# Neural-network predictions for real and hypothetical materials

According to ML-DD-RSH-CAM, a Sb vacancy (V$_\text{Sb}$) in Y$_3$Au$_3$Sb$_4$ [No. 220] (remark: further charges may be stable) has an acceptor ionization energy (−/0) of 0.7 eV.